These calculated values have been blurred a little, so none is exact

compound, space group, case, method, remark, result
monoclinic hafnium(IV) oxide, "P2₁/c, monoclinic", substitutional calcium on the hafnium site neighboring substitutional barium on the hafnium site, approximate hybrid DFT (HSE06), the host may rearrange around Ba_Hf–Ca_Hf(-2); the host may rearrange around Ba_Hf(0), binding energy (positive if they attract) (Ba_Hf(0) + Ca_Hf(-2) → Ba_Hf–Ca_Hf(-2)) 0.91 eV
LaAlO3, R-3c, "Sb migration by the interstitial mechanism, rhombohedral, charge +3", approximate DFT (r2SCAN), -, migration barrier (in all three dimensions) 1.67 eV
elemental silicon, -, substitutional germanium atom neighboring a substitutional aluminum atom, approximate hybrid DFT (HSE06), -, binding energy (positive if they attract) (Al_Si(-1) + Ge_Si(0) → Al_Si–Ge_Si(-1)) 0.19 eV
HfZrO4, Pc, "Al on Zr's site next to Sr on Hf's site, an ordered alloy", approximate hybrid DFT (HSE06), the host may rearrange around Al_Zr–Sr_Hf(0), binding energy (positive if they attract) (between neutral defects) 1.38 eV
gallium mononitride, -, hydrogen interstitial defect neighboring substitutional silicon on the gallium site, approximate hybrid DFT (HSE06), -, transition level above valence band (+2/0) 2.4 eV
zinc-blende Si₀.₅Ge₀.₅, -, "germanium vacancy neighboring substitutional arsenic on the silicon site, long-range-ordered alloy", approximate hybrid DFT (HSE06), As_Si–v_Ge(-1) can rearrange into a lower defect; v_Ge(-1) can rearrange into a lower defect, binding energy (positive if they attract) (Fermi level at mid-gap) 1.53 eV
zinc monoxide, -, native zinc interstitial neighboring substitutional sulfur on the oxygen site, approximate hybrid DFT (HSE06), -, binding energy (positive if they attract) (S_O(0) + Zn_i(+2) → S_O–Zn_i(+2)) 0.39 eV